Formula	Symmetry	Functional	Electron effective mass [m_0]
Ti3ICl7	Cm, No. 8	ML-r2SCAN+rVV10	6.3
BaCaNi4P4O16	I-4c2	ML-r2SCAN+U	17.9
Na2Zn2Al7P9	Imm2, No. 44	ML-r2SCAN+rVV10	0.43
K12PuMgNi2Cl22	Fmm2, No. 42	ML-r2SCAN+U+rVV10	30
Nd3BO3N2	Pnma, No. 62	ML-r²SCAN	0.67
PrScSiO5	P-1, No. 2	ML-r²SCAN	3.0
K2Cr(NO3)5	P3221, No. 154	ML-r2SCAN+U	18.1
AuGe3P3	Pmc21, No. 26	ML-r²SCAN	0.30